ZnTa2O4 [Pbcm], (011) surface, from the bulk band edges by ML-HSE06 => valence band maximum below the vacuum level 4.23 eV
Cd₂Si [Fm-3m] by ML-r²SCAN => isotope-pure κph at T = 300 K, averaged over directions (BTE, r2SCAN) 4.0 W/(m·K)
gold(111)/matlockite-type bismuth oxychloride (001) by ML-r2SCAN+rVV10 with HSE06 band edges => Schottky barrier to the conduction band 0.37 eV
TiZn3 on Si(110) by ML-r2SCAN with HSE06 band edges (remark: this method failed a lab check) => Schottky barrier to the conduction band 0.34 eV
platinum(001)/Al-terminated 211 MAX-type vanadium aluminum carbide (0001) by ML-r2SCAN+rVV10 (remark: this method failed a lab check) => work of separation 5.20 J/m²
a-Fe-Sc-B (11 at.% Sc and 8 at.% B, balance Fe) by ML-r²SCAN (remark: a learned potential made the glass; the modulus is about 15% above a fully relaxed glass's) => Young's modulus (Y) 125 GPa
melt-quenched amorphous ZrYON (26.8 at.% Zr, 15.1 at.% Y, 22.1 at.% O and 36.1 at.% N) by ML-r2SCAN+rVV10 (remark: a learned potential made the glass) => density (d) 5.34 g cm⁻³
a-Al₂O₃ covered by TiY, with 4.5 O/nm² at the interface by ML-r²SCAN (remark: a learned potential made the glass; this method failed a lab check) => effective work function of the metal on the dielectric 3.24 eV
Y₆TeS₁₂ [R-3], (40-41) slab by ML-r²SCAN => surface energy σ 0.49 J/m²
palladium(111)/ML α-In₂Se₃ (tetrahedral indium down) junction by ML-r2SCAN+rVV10 with HSE06 band edges (remark: this method failed a lab check) => Schottky barrier to the conduction band 0.61 eV
melt-quenched amorphous SiZrON (29.9 at.% Si, 8.4 at.% Zr, 32.1 at.% O and 29.6 at.% N) by ML-r²SCAN (remark: a learned potential made the glass) => low-frequency dielectric constant 9.5
Sc₂Cd₂TeSe₂S₂ [P2₁/c], vacant Se site, in the growth that favours it most by ML-r2SCAN+rVV10 with HSE06 band edges (remark: further charges may be stable) => E_form (EF at midgap) 1.68 eV
ScFeCr₂O₆ [R3] by ML-r2SCAN+U => bulk modulus 211 GPa
FeB₂ [Pmma], (001) slab by ML-r²SCAN => surface energy σ 2.89 J/m²
AgZn₂SbTe₄ [I-42m], (001) slab by ML-r2SCAN+rVV10 => surface energy σ 0.35 J/m²
RhGa in contact with AlGaAs₂(110) by ML-r²SCAN => interface energy E_int 0.94 J/m²
BaLaRhPd [Pmmn], (001) slab by ML-r2SCAN+rVV10 => surface energy σ 0.38 J/m²
K₂Zr₃Cd₁₇Sn₄ [C2/m], Zr vacancy diffusion, path: the easiest by ML-r2SCAN on a learned potential's paths => diffusion energy barrier 2.08 eV
Li₂TaCo₄O₁₀ [R3] by ML-r2SCAN+U (remark: without LO-TO splitting) => highest-frequency Γ mode without LO–TO splitting 749 cm^-1
Na14Ca2O9 [P-3], O vacancy by ML-r2SCAN with HSE06 band edges (remark: further charges may be stable) => E(+1/0) - E_VBM 3.17 eV
SrSi₂Sn₂NF₁₃ [Cmc2₁] by ML-r²SCAN => bulk modulus 29.6 GPa
melt-quenched amorphous tantalum hafnium oxide (Ta₀.₇₃Hf₀.₂₇O₂.₃₆₅) by ML-r²SCAN (remark: a learned potential made the glass) => low-frequency dielectric constant 18.3
melt-quenched amorphous Ta-Al-O (cation ratio Ta:Al = 93:7) by ML-r2SCAN+rVV10 (remark: a learned potential made the glass) => Young's modulus (Y) 91 GPa
Zn₆Ge₆Pd₁₀Pt₆Au₃ [Cmmm] by ML-r2SCAN+rVV10 => formation energy -0.42 eV per atom
a-Al₂O₃ covered by largely disordered RuTi by ML-r²SCAN (remark: a learned potential made the glass) => rigid work of separation 3.76 J/m²
YInS₃ [Pnma] by ML-r2SCAN+rVV10 => rigidity modulus 32.3 GPa
Na2Ni3F8 [P4332] by ML-r2SCAN+U => bulk modulus 56 GPa
Ra2Sr2Y6SnO15 [C2] by ML-r²SCAN => isotope-pure κph at T = 300 K, averaged over directions (BTE, r2SCAN) 2.92 W/(m·K)
TbSmNbNO8 [Pmm2] by ML-r²SCAN => isotope-pure κph at T = 300 K, averaged over directions (BTE, r2SCAN) 2.51 W/(m·K)
InSnAsO₆ [R-3m] by ML-r2SCAN+U and HSE06 => static dielectric constant 12.1
Rb2Se2 [P-62m], Bi on Se's site by ML-DD-RSH-CAM (remark: further charges may be stable) => acceptor ionization energy (0/-1) 2.60 eV
KTaMoSe4 [Pmm2] by ML-r²SCAN => electronic contribution to the dielectric constant from r2SCAN 9.7